crystal; space group; method; remark; result
LaNi3Au2; P6/mmm; ML-r2SCAN; -; formation energy -0.33 eV per atom
In0.3125Ga0.6875As0.3125Sb0.6875/Ga0.25Al0.75Sb on a (110) In0.875Al0.125As substrate; -; ML-HSE06+SOC; this method failed a lab check; VBO (first layer − the second layer) 0.16 eV